Estimates, from a fitted model

Columns: ML-estimated band gap [electron volts]; ML-estimated incompressibility [GPa]
K2Er2BeSe5 2.7, 36.4
Ba2AsSb0.95Ho0.05Se5 1.4, 32.1
K₂ZrAg₂Te₄ 1.6, 19.6
K₀.₇₅Rb₂.₂₅BiSe₃ 1.7, 14.9
CdGeS₃ 2.8, 37.2
CsCeCdS₃ 2.7, 28.1
CuSbSe₃ 0.8, 34.0
Li3Be9Sb6As 0.8, 60
InHg₄As₃.₀₈Br₂.₉₂ 1.7, 27.1
Cu1.06Al0.9Se1.94 2.6, 74
Na₁.₆Li₂.₄GeO₄ 5.4, 65
La₀.₀₂Sr₁.₉₈Nb₂O₇ 4.0, 110
ZnGe2S4 2.4, 34.8
Rb3Li(MoO4)2 4.6, 26.0
Mg₂Ge₀.₁₃Si₀.₈₇ 0.79, 55
BaAlAsSe [#160] 2.0, 47.1
Ba₆Li₃Yb₃Si₂O₈ 0.65, 63
Mg₀.₀₆Ca₀.₉₄FeSeO 1.8, 65
LaBSe₃ 2.1, 49.1
Na₂Al₂GeTe₆ 1.5, 18.3
Ga₀.₀₈In₀.₉₂As 0.48, 60
ZrZnO₃ 5.1, 176
Sn₀.₁C₀.₉ 3.2, 218
SbP 0.8, 42.0
AgIn₀.₉₅Ti₀.₀₅O₂ 2.9, 131
H8SnC6N4Br4 2.9, 9.5
In₀.₇Eu₀.₃TeBr 1.8, 20.7
K2Ge(AuS2)2 2.9, 18.3
Mo0.2W0.8S2 2.1, 57
C₄₈H₂₀Cl₂.₄F₁.₆ 2.3, 13.8
Ca₃AuS₄Cl 2.3, 48.4
CdAg₂GeSe₄ [#23] 1.5, 46.6